The numbers that follow are not calculations or measurements: all are machine-learned estimates of what the specified method would give. Some random noise has been added.

The ML-predicted HSE06 data give the binding energy E_b (neutral defects, isolated defects minus complex) for N on O's site next to Sr on La's site in rhombohedral LaAlO3 (R-3c) as about 0.7 eV.
The E$_{b}$ (> 0 is attractive) for neutral defects that ML-predicted HSE06 assigns to Mn on Si's site next to interstitial W in Si2N2O (Cmc21) is 6.1 eV.
The binding energy (positive if they attract) (between neutral defects) for the (Pd<sub>i</sub>–B<sub>i</sub>) defect complex in sinoite (disilicon dinitride oxide), according to ML-predicted HSE06, is 2.4 eV.
Property: complex binding energy (neutral pair from neutral constituents, positive if bound); system: interstitial Zr next to a substitutional Bi impurity at the O site (Zr_i–Bi_O) in cubic yttrium(III) oxide (Ia-3, no. 206); ML-predicted HSE06 value: about 3.2 eV.
Result for the Pd–vacancy complex (Pdᵢ–V_O) in rhombohedral perovskite AlLaO₃, ML-predicted HSE06 level, E_bind (positive = bound) for neutral pair from neutral constituents: about 4.0 eV.
ML-predicted HSE06 predicts the pair binding energy (energy of the isolated neutral defects minus that of the neutral pair) for Cl substituting for S in the first coordination shell of substitutional Cl on the S site in 1L MoS2 to be about 1.22 eV.
The ML-predicted HSE06 number for the binding energy (positive if they attract) (between neutral defects) of a H–Ta defect pair (H$_\text{i}$–Ta$_\text{W}$) in 2H-tungsten(IV) selenide is 1.6 eV.
